ML estimates for materials that may not exist.

At the ML-r2SCAN with HSE06 band edges level, a Ta3Sn/CdSe (10-10) Schottky contact (remark: this method failed a lab check) shows an Ec − EF at the interface of -0.06 eV.

According to ML-r2SCAN+rVV10, Be2Si2As3P (C2) has a shear modulus of 68 GPa.

At the ML-DFT-HSE06 level, rhombohedral Cu3Pd3Se8 (R-3m) shows a predicted bandgap of 0.00 eV.

At the ML-DFT-r2SCAN level, trigonal Lu7VRu16O48 (P31m) shows a predicted bandgap of 0.06 eV.